Estimates, from a fitted model

Columns: ML-estimated characteristic Debye temperature [kelvin]; ML-estimated enthalpy of formation from the elements [eV/atom]; ML-estimated thermal conductivity [W/(cm K)]; ML-estimated compression modulus [GPa]
Zr2VSi (Pm-3n) = 330 -0.62 0.157 130
orthorhombic NiYbGe (Pnma, #62) = 250 -0.73 0.132 100
tetragonal Ti2Li2Sb2O (I4/mmm, #139) = 250 -1.26 0.0209 64
tetragonal BiLaSTeO (P4/nmm, #129) = 195 -1.77 0.0120 54
Bi2Te2Rh3 = 191 -0.33 0.081 90
CaSbRh = 276 -0.86 0.136 90
Rh2Cd4Tb5 = 206 -0.58 0.145 74
NiGeAs1.8P0.2 = 315 -0.22 0.118 100
Bi5Ga4Ba5 = 154 -0.76 0.0102 34
Cr0.63Fe0.37 = 530 0.04 0.085 200
BiGeTe3 = 163 -0.18 0.0071 35
Si0.9W0.1 = 567 -0.07 0.186 140
TaSe1.4S0.6 = 203 -1.00 0.072 48
cubic TaHfPr (Im-3m, #229) = 169 0.00 0.106 73
Ge2KPdRb = 175 -0.33 0.0112 23
Au0.29Ir0.71Te2 = 187 -0.24 0.0331 65
SnBa2PIBr4 = 148 -1.61 0.00398 21
S4RuO6 = 269 -1.01 0.052 24
LaSn5 = 198 -0.40 0.205 52
Be2Cs3SbO6 = 275 -2.25 0.0138 54
orthorhombic PtNi2P (Cmcm, #63) = 284 -0.50 0.129 210
Ga4S3 = 308 -0.71 0.0197 42
Bi2CoNb4 = 253 -0.12 0.0399 120
OsMn2O4 = 362 -1.64 0.0404 140
MgNaAsO4 = 497 -2.24 0.0344 72
Bi2Te2.98Se0.02 = 162 -0.16 0.0145 34
ZrVTiMoMn = 324 -0.14 0.137 150
Ni4NaEuAs4 = 244 -0.58 0.136 67
ZnSb2Si = 280 -0.06 0.128 59
Ca0.86Pd3SiSr0.14 = 265 -0.78 0.224 120
cubic Ca3B (Pm-3m, #221) = 272 -0.16 0.242 27
Ba0.92Si4.15Ni4Sb7.85 = 297 -0.29 0.141 90